Estimates, from a fitted model

Columns: ML-estimated tensile modulus [GPa]; ML-estimated thermal conductivity [W/(m K)]; ML-estimated energy of formation [eV/atom]
Co6Si is 222 31.1 -0.17
PtK is 36.3 27.5 -0.14
V8Hf2C9O is 381 14.7 -0.76
Ti1.9K0.1Zr3 is 90 13.8 -0.04
NiAg (P4/mmm) is 126 87 0.15
MoN0.08C0.92 is 501 34.4 -0.20
Be12Nb is 319 59 -0.16
Ti3Si0.12Ge0.88C2 (P63/mmc) is 320 34.7 -0.91
SbRuCu is 153 17.2 -0.13
LaGe2Au is 95 13.8 -0.69
Ti0.8496Gd0.0354Cr0.112O0.0018 is 109 6.5 -0.02
BaCu3Ti4O12 is 235 2.91 -2.61
Lu1.65Zn0.06Ni20.94B6 (Fm-3m) is 235 23.1 -0.33
Au2Sb is 70 25.5 -0.02
Sr6Ge5N is 70 1.11 -0.67
Pt2AlMn is 163 39.9 -0.78